Estimates, from a fitted model

ML-estimated atomic volume [Å³]:
Mn5Te4Br2O12 | 16.49
CaCl2O6 (P2_1/c) | 14.88
Ba2MgSi2Te7 | 35.0
MnBiSbS4 | 23.4
Ca1.88Sr0.12PrZn4O8 | 12.82
Cs2KAl3F12 (R-3m) | 14.85
K2LiInCl6 | 25.4
Li7ZnN4 | 9.37
TaZn2IO7 (Pc) | 13.61
Br2C14H14HgN2O | 11.82
BaMnInF7 | 14.32
AgBaC4F6H6O2 | 11.61
CsNdSe2 | 34.0
Cs3Fe2AsO6 | 20.2
KSSe3 | 29.1
Nd2In0.03P2.97Au | 21.5
Li4NdFe | 21.8
CuNHO4 | 10.72
Rb5InS4 | 33.4
CuSbO3F | 12.11
Sr6Zn2CN4O4 | 16.39
SmPbAu | 25.6
CrSeF9 | 14.05
KYbO3 | 15.07